Values estimated by a neural network for materials that may not exist (not simulated directly):

compound  symmetry  functional  interband imaginary permittivity ε″ at 1 eV
NaLa2AgSn2  R-3, no. 148  ML-r2SCAN  21.1
YTlAsPPt6  P2/m  ML-r2SCAN  32.9
La6Ge2As  P-62m, no. 189  ML-r2SCAN  32.2
LaNdCo2  R3, no. 146  ML-r2SCAN  37.5
LaY7AlV7  P3m1  ML-r2SCAN  35.7
Sr5S4  R-3m, no. 166  ML-r2SCAN  4.78
BaHfAg3  Imm2, no. 44  ML-r2SCAN  29.3
Ba3Pd4Tl2  C2/m, no. 12  ML-r2SCAN  23.7
Zr6PdMg  I4/mmm, no. 139  ML-r2SCAN  50.0
Zr15Sc4Ag7Sn5  C2/m  ML-r2SCAN  38.1
Co3Te4  C2/m, no. 12  ML-r2SCAN  30.6
TaZrGaC  P63mc, no. 186  ML-r2SCAN  26.9
Nb2CoGe3  P63/mmc  ML-r2SCAN  35.6
YZrAl  C2/m, no. 12  ML-r2SCAN  38.7
Mg2Sc2Y2S  I4/mmm  ML-r²SCAN+rVV10  28.3
Mn2GeAg  P4mm, no. 99  ML-r2SCAN  35.7